# Learned estimates of DFT results for possibly hypothetical materials

[ML-r²SCAN] ZrOsIr (#129): Pugh ratio (K/G) = 2.08
[ML-r²SCAN] Ga₂Cu₂RuTi (#187): Pugh ratio (K/G) = 2.46
[ML-r²SCAN] Ga₂Mg₃Mn (#164): Pugh ratio (K/G) = 1.63
[ML-r²SCAN] NbZrGe₄ (#140): Pugh ratio (K/G) = 1.50
[ML-r²SCAN] WV (#65): Pugh ratio (K/G) = 3.54
[ML-r²SCAN] KHTeO₃ (#2): Pugh ratio (K/G) = 1.70
[ML-r²SCAN] ZrMg₄Hf₁₂N₁₇ (#99): Pugh ratio (K/G) = 1.38
[ML-r²SCAN] Ca3SnO6 (R-3): Pugh ratio (K/G) = 2.71
[ML-r²SCAN] CaSc5Au6 (P2/m): Pugh ratio (K/G) = 2.79
[ML-r²SCAN+rVV10] Cd₆K₂Te₅S₂ (#64): Pugh ratio (K/G) = 2.46
[ML-r²SCAN] Ir₂CaF₈ (#15): Pugh ratio (K/G) = 2.33
[ML-r²SCAN+U] Sr2CoSbTe6 (Fm-3m): Pugh ratio (K/G) = 3.21
[ML-r²SCAN+rVV10] C12H26Br2SrN6O8 (P-1): Pugh ratio (K/G) = 2.43
[ML-r²SCAN] V2WGe3 (P4/mmm): Pugh ratio (K/G) = 1.61
[ML-r²SCAN] Pt₂V₂Mn₂MgLi (#99): Pugh ratio (K/G) = 1.71
[ML-r²SCAN] RuErGe₃ (#65): Pugh ratio (K/G) = 2.52
[ML-r²SCAN] Ga₂Rh₂Sm (#139): Pugh ratio (K/G) = 2.51
[ML-r²SCAN] IrGdO₃ (#62): Pugh ratio (K/G) = 3.38
[ML-r²SCAN] CoIr₂Mo₂B₅ (#44): Pugh ratio (K/G) = 1.76
[ML-r²SCAN+rVV10] SrGa5Sb3 (P-43m): Pugh ratio (K/G) = 1.87
[ML-r²SCAN] DyAlSbPtAu2 (P-3m1): Pugh ratio (K/G) = 3.83
[ML-r²SCAN] Rh₅MgY₄ (#123): Pugh ratio (K/G) = 2.60
[ML-r²SCAN+rVV10] Li₂Te (#164): Pugh ratio (K/G) = 1.48
[ML-r²SCAN] ZrTa14Nb (Cmmm): Pugh ratio (K/G) = 3.27
[ML-r²SCAN] Al4N3 (I4/mmm): Pugh ratio (K/G) = 1.51
[ML-r²SCAN] PaCo₂Dy₆ (#71): Pugh ratio (K/G) = 2.07
[ML-r²SCAN] Ca2CuAs2 (C2/m): Pugh ratio (K/G) = 1.63
[ML-r²SCAN] Ca₄AsPt₈Au (#10): Pugh ratio (K/G) = 2.83
[ML-r²SCAN] Pd₄CuAl₅ (#123): Pugh ratio (K/G) = 2.81
[ML-r²SCAN] RuBi₂Zn₂Mn₆Li₄O₁₇ (#5): Pugh ratio (K/G) = 2.34
[ML-r²SCAN+rVV10] C17H17BrN2 (P-1): Pugh ratio (K/G) = 2.42
[ML-r²SCAN+U] Ni₁₄Ca₃BaO₂₈ (#14): Pugh ratio (K/G) = 2.07